Rough figures, taken from calculations and perturbed at random

* hexagonal La2O3 (space group P-3m1), vacancy of O next to a vacancy of O: approximate HSE06 transition level above valence band (+1/0) 4.1 eV